Estimates for ideal, clean interfaces

TiO2 (100) (P42/mnm) covered by fcc Cu (100) by surrogate r2SCAN+rVV10 (remark: this method failed a lab check: work of separation) → work of separation 0.95 J/m²
cubic PtAl (100) covered by L12 TmIn3 (100) by surrogate r2SCAN+rVV10 → work of separation 2.37 J/m²
β-ThCl4 (001) covered by L12-ordered CuAu3 (100) by surrogate r2SCAN+rVV10 (remark: this method failed a lab check: work of separation) → work of separation 0.54 J/m²
rhombohedral KLaO2 (0001) covered by enargite-type Cu3PSe4 (010) by surrogate r2SCAN+rVV10 → work of separation 0.37 J/m²